Estimates, from a fitted model

# ML-estimated elastic constant C44 [GPa]; ML-estimated coefficient of thermal conductivity [W/(m K)]; ML-estimated formation enthalpy per atom [eV/atom]; ML-estimated incompressibility [gigapascals]
Fe3In | 59 13.5 0.05 111
TiMnF6 | 28 2.20 -3.35 15.3
MoPd0.25Nb0.75V | 55 29.7 -0.13 216
GdHg2 | 29 13.2 -0.53 64
PbMg0.2Nb0.8O3 | 57 1.22 -2.29 97
CeCoAl | 34 4.71 -0.49 71
AgMgS3Sb | 17 0.59 -0.70 40.0
V0.98Fe0.02 | 34 35.9 -0.05 163
sodium hexabromoplatinate(IV) (space group No. 225) | 7.7 0.72 -1.03 15.9
Cs2NaBiBr6 | 8 0.309 -1.51 16.5
GaAs0.9V0.1O4 (space group No. 152) | 28 3.88 -1.83 41.2
ScCrF6 | 28 4.52 -3.58 50
Ir0.14Os0.86 (space group No. 194) | 250 83 -0.05 399
AgPrS2 | 27 1.02 -1.55 65
Fe0.16Ni0.84 | 120 108 -0.08 184
Nd4Al2Se3N4 | 52 2.26 -1.74 89
CaCoRu2O6 | 67 4.30 -1.68 175
ScV2 (space group Fd-3m) | 23 14.4 -0.02 107
Fe0.22B0.78 | 210 25.8 -0.19 252
Rb0.75Cs0.25Br | 4.4 1.17 -2.04 14.2
TlSrCl3 | 10 0.56 -2.10 24.5
TiFe2Ni12Te3O25 | 80 4.03 -1.47 178
Ca4Bi2Te7 | 22 0.87 -1.12 36.1
Rb3HgI2Cl3 | 3.6 0.411 -1.59 13.2